tetragonal ThRh2In (P4/nbm, no. 125) by ML-r2SCAN -> α_s (opaque sample) 46.1 %
monoclinic Na3Te4 (C2/m, no. 12) by ML-r2SCAN -> α_s (opaque sample) 55.0 %
BaY11Ag6Ge8Au14 (P1) by ML-r2SCAN -> α_s (opaque sample) 47.7 %
Pd3CuS (P21/m) by ML-r2SCAN -> α_s (opaque sample) 42.2 %
Ti2RhAg (R-3) by ML-r2SCAN -> α_s (opaque sample) 41.8 %
monoclinic ScNi2Zn2 (C2/m, no. 12) by ML-r2SCAN -> α_s (opaque sample) 39.8 %
tetragonal SrZnSnSi2 (I4mm, no. 107) by ML-r2SCAN -> α_s (opaque sample) 39.9 %
ZrNiSb (F-43m) by ML-r2SCAN -> α_s (opaque sample) 56.6 %